Surrogate-model predictions

According to ML-predicted HSE06, W substituting for Hf directly beside one W atom in place of a host Hf atom in polar orthorhombic HfO2 has a fixed-charge binding energy (q = -6) of -0.42 eV.
According to estimated HSE06, the first-neighbour pair formed by Sn substituting for Al and the Zn_Al substitutional defect in alpha-Al2O3 has a binding energy with pair and constituents neutral of 5.56 eV.